According to ML-r²SCAN+rVV10 with HSE06 band edges, P63/mmc MgMoN2(10-12) on I4/mmm Sr2TiO4(001) has a CBO (MgMoN2 relative to Sr2TiO4) of 0.8 eV.